Surrogate-model predictions

When Sc2Si2O7 (110) (thortveitite type) with an Ir (111) overlayer is calculated with ML-predicted r²SCAN+rVV10 (remark: this method failed a lab check: a work of adhesion's change between two substrates), the interfacial work of separation is 1 J m⁻². When F-43m ZnS(111)B on Pnma YCuS2(001) is calculated with ML-predicted r²SCAN+rVV10, the interfacial work of separation is 0.6 J m⁻². We ran ML-predicted r²SCAN+rVV10 on BeTe (110) covered by Y2BiO2 (103) (remark: this method failed a lab check: work of separation) and found that its interfacial work of separation is 0.7 J m⁻². When Pd (100) covered by La2BiO2 (101) is calculated with ML-predicted r²SCAN+rVV10, the interfacial work of separation is 2.3 J m⁻². We ran ML-predicted r²SCAN+rVV10 on P6/mmm AlB2(10-11) on P6/mmm YGa2(10-11) and found that its interfacial work of separation is 1.8 J m⁻². When BaMoO4 (001) covered by PtGe2 (010) is calculated with ML-predicted r²SCAN+rVV10 (remark: this method failed a lab check: work of separation), the interfacial work of separation is 0.5 J m⁻². We ran ML-predicted r²SCAN+rVV10 on HgIn (11-20) covered by Al (111) and found that its interfacial work of separation is 1.2 J m⁻². We ran ML-predicted r²SCAN+rVV10 on ZrC (001) (rock salt type) with a Ba (110) overlayer (remark: this method has passed no lab check, and failed one on pairs that react) and found that its interfacial work of separation is 1.1 J m⁻². We ran ML-predicted r²SCAN+rVV10 on MgAu (100) covered by Y3Ge4 (001) and found that its interfacial work of separation is 2 J m⁻². When Lu (10-10) covered by TaP (103) is calculated with ML-predicted r²SCAN+rVV10, the interfacial work of separation is 3.4 J m⁻². We ran ML-predicted r²SCAN+rVV10 on Pt (100) covered by YPt2 (111) and found that its interfacial work of separation is 4.9 J m⁻². We ran ML-predicted r²SCAN+rVV10 on tetragonal BaTiO3 (100) covered by CoCr2O4 (100) and found that its interfacial work of separation is 2.1 J m⁻². We ran ML-predicted r²SCAN+rVV10 on SrH2 (100) covered by La3TaO7 (100) and found that its interfacial work of separation is 1 J m⁻². We ran ML-predicted r²SCAN+rVV10 on AlSb (100) covered by AlB2 (10-11) (remark: this method failed a lab check: work of separation) and found that its interfacial work of separation is 1.4 J m⁻². We ran ML-predicted r²SCAN+rVV10 on Bi2Ru2O7 (111) covered by Sb2Te (0001) and found that its interfacial work of separation is 0.6 J m⁻². We ran ML-predicted r²SCAN+rVV10 on LiNbO2 (0001) covered by Cu3Ge (100) (remark: this method failed a lab check: work of separation) and found that its interfacial work of separation is 1 J m⁻². When Pnma NdBO3(011) on Ibam SiS2(100) is calculated with ML-predicted r²SCAN+rVV10, the interfacial work of separation is 0.3 J m⁻². When MgSe (100) covered by V3B2 (201) is calculated with ML-predicted r²SCAN+rVV10 (remark: this method failed a lab check: work of separation), the interfacial work of separation is 1.3 J m⁻². When B2O3 (01−11) (trigonal boria type) with a Cr (110) overlayer is calculated with ML-predicted r²SCAN+rVV10 (remark: this method failed a lab check: a work of adhesion's change between two substrates), the interfacial work of separation is 1.1 J m⁻². We ran ML-predicted r²SCAN+rVV10 on I4/mcm V5Si3(100) on Fm-3m NaF(100) (remark: this method failed a lab check: work of separation) and found that its interfacial work of separation is 1.4 J m⁻². We ran ML-predicted r²SCAN+rVV10 on hexagonal GaN (11-20) covered by Sr3P4 (010) and found that its interfacial work of separation is 0.9 J m⁻². We ran ML-predicted r²SCAN+rVV10 on Ti (0001) covered by Nb3Au (111) and found that its interfacial work of separation is 4.2 J m⁻². We ran ML-predicted r²SCAN+rVV10 on Ima2 Sr2In2O5(100) on Fm-3m LiBr(100) and found that its interfacial work of separation is 1 J m⁻². When Al(001) on Y2Si2O7(111) (thortveitite structure) is calculated with ML-predicted r²SCAN+rVV10 (remark: this method failed a lab check: a work of adhesion's change between two substrates), the interfacial work of separation is 0.9 J m⁻².